Estimates from a network trained on simulations (not first-principles results).

* Ba8SrCa3W4O24 [P-1]: ML-r2SCAN+SOC conduction-band spin splitting 0.0 meV
* CsSn₂I₅ [Cmmm, No. 65]: ML-r2SCAN+rVV10 cohesive energy per atom 2.67 eV atom⁻¹
* NbCoAs [P3, No. 143]: ML-r²SCAN magnon bandwidth W 235 meV
* CuP₁₀N₄H₄S₄Cl₂ [P-1, No. 2]: ML-HSE electronic contribution to the polarizability 54.1 Å³ per formula unit